Approximate values from a learned model (not first-principles results)

ML-r²SCAN+rVV10 with HSE06 band edges run on Pr2O2S (01-11) [P-3m1]/CeO2 (110) [Fm-3m] interface (remark: 4f levels left out) finished: valence band step from CeO2 to Pr2O2S = 1.2 eV
ML-r²SCAN+rVV10 with HSE06 band edges run on InSb (110) [F-43m]/LaAlO3 (01-12) [R-3c] interface finished: valence band step from LaAlO3 to InSb = 2.6 eV